crystal, system, functional, remark, result
melilite-type Nd2Be2SiO7, at a temperature of 300 K, ML-r2SCAN, -, κ_ph ∥ c 9 W/(m·K)
"Te-Ga-Si-Ge glass (37 at.% Ga, 19 at.% Si and 6 at.% Ge, balance Te)", -, ML-r2SCAN+rVV10, a learned potential made the glass, average bond length d_avg 2.57 Å